Machine-learning estimates, not calculations

With ML-HSE06, we obtain for Sr_{Si}–Hf_{Si} in alpha-quartz silica (P3221, #154) (remark: shallow levels aren't counted) an E(-1/-2) - E_VBM of 3.61 eV.